Surrogate-model predictions

At the estimated r2SCAN+rVV10 level, cubic MgPd(110) grown on hexagonal Ti$_{2}$GaC(0001) shows a work of separation per unit area of 3.4 J/m². At the estimated r2SCAN+rVV10 level, hexagonal Ru(0001) grown on cubic Fe(110) shows a work of separation per unit area of 5.5 J/m².